Formula; Space group; Case; Theory; Remark; Result
Sm2PdIrO6; C2/m; -; ML-r2SCAN+U; -; heat of formation -2.32 eV atom⁻¹
AuSn(0001) [P63/mmc]/MgAl2C2(0001) [P-3m1] interface; -; -; ML-r2SCAN+rVV10; this method failed a lab check; interface separation energy 1.27 J/m²
Ni2TeMoO8; P-1; -; ML-r2SCAN+U and HSE06; -; high-frequency relative permittivity 4.40
Li3AlInN3 (lithium aluminum indium nitride); Pna21; N vacancy hopping, ion charge: -3, path: the easiest; ML-r2SCAN on a learned potential's paths; -; migration barrier 1.62 eV